Machine-learning estimates, not calculations

| crystal | functional | remark | result |
|---|---|---|---|
| tantalum digermanide (0001) on a potassium(111) substrate | ML-predicted r²SCAN+rVV10 | - | work of separation (WoS) 0.97 J/m2 |
| cadmium(0001)/dinickel silicide (100) (Co2Si structure) interface | ML-predicted r²SCAN+rVV10 | this method has passed no lab check, and failed one on pairs that react | interfacial cleavage energy 1.97 J/m2 |
| barium iodide (001) on a magnesium fluoride (101) substrate | ML-predicted r²SCAN+rVV10 | - | work of separation (WoS) 0.46 J/m2 |
| lead(111) on a platinum(111) substrate | ML-predicted r²SCAN+rVV10 | - | work of separation (WoS) 2.95 J/m2 |